| Formula | Symmetry | System | Method | Remark | (+/0) charge transition level above the VBM [eV] |
|---|---|---|---|---|---|
| LaGaP₂ | P4̄m2, tetragonal | phosphorus on the gallium site (P_{Ga}) | ML-DFT-HSE06 | further charges may be stable | 0.46 |
| cadmium tin diphosphide | I4̄2d, tetragonal | phosphorus on the tin site (P_{Sn}) | ML-r2SCAN with HSE06 band edges | further charges may be stable | 1.19 |
| MgGaF₅ | C222₁, orthorhombic | sulfur-for-fluorine substitution (S_{F}) | ML-DFT-HSE06 | further charges may be stable | 3.67 |
| thallium(I) tellurite | P3̄, trigonal | nitrogen-for-oxygen substitution (N_{O}) | ML-DD-RSH-CAM | further charges may be stable | 1.12 |
| lanthanum orthoniobate | P2₁/c, monoclinic | niobium vacancy (V_{Nb}) | ML-r2SCAN with HSE06 band edges | further charges may be stable | 1.38 |
| V₂O₃(SeO₄)₂ | C2/c, monoclinic | chlorine-for-oxygen substitution (Cl_{O}) | ML-DFT-HSE06 | further charges may be stable | 2.10 |
| AlTe | P-6m2 | F on Te's site | ML-DD-RSH-CAM | further charges may be stable | 0.72 |
| BaGa(AlO₃)Cl₂ | P6₃/m, hexagonal | oxygen on the chlorine site (O_{Cl}) | ML-DFT-HSE06 | further charges may be stable | 1.72 |